SnEuAs in #129, Eu–Sn exchange defect, charge: 0 | ML-r²SCAN+rVV10 | swap energy ΔE_swap for two nearby atoms 2.4 eV